Estimates, from a fitted model

Columns: ML-estimated static dielectric constant; ML-estimated thermal conductivity [W/(cm K)]; ML-estimated melting point [K]; ML-estimated enthalpy of formation [eV/atom]; ML-estimated volume per atom [Å³ per atom]
Sr0.96Ba0.04AlSnH: 19 0.0350 1000 -0.49 22.7
Ge2O6RbSc: 9 0.0310 1700 -2.53 14.45
CSn: 13 1.61 1400 0.49 15.80
Na0.1Ag1.9MoO4: 10 0.0081 1000 -1.28 14.35
O6TeV2: 21 0.0185 1300 -2.03 12.11
Br5PSi2: 4.9 0.0159 380 -0.85 31.4
Cu2MoO4 (Fd-3m, no. 227): 7.9 0.0151 1100 -1.35 12.68
Cr0.04Ti3.96O7: 34 0.0335 2000 -3.23 10.60
HBrO3: 6.9 0.0147 370 -0.25 12.95
Ga0.99Al0.01N: 10 0.89 2300 -0.75 11.48
CuS9Se3Sr2: 10 0.0101 790 -0.67 24.0
In6O13Zn4: 10 0.123 2000 -1.86 12.61
Ca2MnO6Te: 15 0.0295 1900 -2.44 12.17
Cs2O16S3W2: 10 0.0184 900 -1.87 15.91
Na1.75Ag0.25MoO4: 7.4 0.0152 980 -2.02 14.46
ordered Ba1.5Sr0.5SnO3: 18 0.0127 1500 -2.53 19.74
NiO6P2: 6.0 0.058 1300 -2.20 11.40
Nb0.9Ta0.1Cl5: 6.3 0.0107 490 -1.39 26.6
AgTa0.8Nb0.2O3: 320 0.0192 1600 -2.20 12.22
Ga4Ge6N6O9: 7.9 0.111 1600 -1.33 13.29
O9Ta2Zn4: 14 0.0333 1700 -2.42 11.49
Ca0.13Sr0.87GeO3: 13 0.0267 1700 -2.65 13.56
K2Lu2B2S7: 9 0.0147 1200 -1.48 23.2
Ba2Cl2NiO2: 12 0.0193 1400 -2.47 19.92
Al2Ba2GeO7: 9 0.0213 1900 -3.13 15.39
In3Nb3O14Zn2: 19 0.0221 1700 -2.36 12.07
ClH7O6: 4.8 0.0121 300 -0.60 9.69
GaGeNaO4: 6.8 0.0401 1300 -2.14 13.95
Ni2S8Te3: 14 0.0230 730 -0.19 22.0
LaNbMo0.0049Co0.0021V0.006O4.022: 21 0.0270 1900 -3.41 13.81
GeO10P2Sr3: 9 0.0156 1800 -3.03 13.40
CoGeO6Y2: 15 0.0319 1900 -2.86 11.40